Ir3Co4 [I4/mmm], (001) slab / ML-r2SCAN / E_vac − EF: 5.02 eV
Tc3Ta/a-ZrO2 gate stack / ML-r2SCAN (remark: a learned potential made the glass) / unrelaxed work of adhesion: 2.98 J m-2
Mg2Ag7In2 [Imm2], (211) slab / ML-RPBE / RPBE adsorption energy of O: 0.07 eV
Cs5AgP2 [P6_3/mmc] / ML-r2SCAN+rVV10 / CBM effective mass: 0.36 m₀
TiO2 [C2/m], Nb_Ti / ML-r2SCAN with HSE06 band edges (remark: further charges may be stable) / (0/-1) level relative to the valence band maximum: 4.35 eV
junction between GaP1−xSbx (x = 0.4375) and In0.3125Ga0.6875As0.8125P0.1875 (substrate: GaAs(001)) / ML-HSE06+SOC (remark: this method failed a lab check) / electron barrier from GaP0.5625Sb0.4375 into In0.3125Ga0.6875As0.8125P0.1875: -0.53 eV
Ti5TaSn2 [I4/mmm] / ML-r2SCAN / plasma energy ħω_p: 2.67 eV
Hf2Si in contact with CdTe (001) / ML-r2SCAN / interface energy: 0.66 J m-2
ScRu2Sn [Fm-3m], (110) slab / ML-RPBE / ΔE_CO* (RPBE): -2.45 eV
non-crystalline Ge11As18Sb53S18 (at.%) / ML-r2SCAN+D3 (remark: a learned potential made the glass) / estimated band gap excluding tail states: 1.09 eV
Tl (0001)/wurtzite-structured BeO (11−20) stack / ML-r2SCAN+rVV10 with HSE06 band edges / electron injection barrier: 4.36 eV
junction between In0.1875Ga0.8125As0.25P0.75 and GaAs1−xSbx (x = 0.3125) (substrate: GaAs0.75Sb0.25(001)) / ML-HSE06+SOC (remark: this method failed a lab check) / electron barrier from In0.1875Ga0.8125As0.25P0.75 into GaAs0.6875Sb0.3125: -0.15 eV
AlLa on amorphous Al2O3 / ML-r2SCAN (remark: a learned potential made the glass) / unrelaxed work of adhesion: 2.35 J m-2
non-crystalline Si0.69Ti0.17Mg0.14O1.307N0.369 / ML-r2SCAN (remark: a learned potential made the glass) / formation energy: -2.48 eV per atom
NiAl (110)/B-type pentoxide-structured Nb2O5 (111) stack / ML-r2SCAN+rVV10 (remark: this method failed a lab check) / ideal work of separation (W_sep): 0.98 J m-2
Be3Cu4Ag2Sn3S12 [P-42m], (111) slab / ML-r2SCAN / surface formation energy: 0.51 J m-2
film of TiSi2 (010) (Cmcm) on Sn2S3 (001) / ML-r2SCAN+rVV10 with HSE06 band edges (remark: this method failed a lab check) / electron injection barrier: 0.48 eV
junction between InxGa1−xAs (x = 0.5) and In0.0625Al0.875Ga0.0625As0.8125Sb0.1875 (substrate: InP(001)) / ML-HSE06+SOC (remark: this method failed a lab check) / electron barrier from In0.5Ga0.5As into In0.0625Al0.875Ga0.0625As0.8125Sb0.1875: 0.75 eV
ML MoSe2 covered by a-Hf0.6Ti0.4O2 / ML-r2SCAN with hybrid band edges (remark: a learned potential made the glass; this method failed a lab check) / CBO (Hf0.6Ti0.4O2 minus MoSe2): 0.91 eV
RbPuSnSe3 [P2_1/m], (10-1) slab / an ML model of the study of adsorption in HSE06 (starting from r2SCAN+rVV10's structures) / adsorption energy E_ads of CO calculated with the HSE06 hybrid functional: -0.20 eV
YBiO4 [C2/c], (110) slab, from the bulk band edges / ML-r2SCAN / IP: 5.84 eV
Tl (0001)/fluorite-structured SrF2 (111) stack / ML-r2SCAN+rVV10 (remark: this method failed a lab check) / ideal work of separation (W_sep): 0.31 J m-2
non-crystalline La0.53Pb0.47O1.033N0.154 / ML-r2SCAN with HSE06's shift (remark: a learned potential made the glass; this method failed a lab check) / estimated Tauc gap: 2.64 eV
Ta [Im-3m], Sc at infinite dilution / ML-r2SCAN / enthalpy of solution from the pure element: 0.85 eV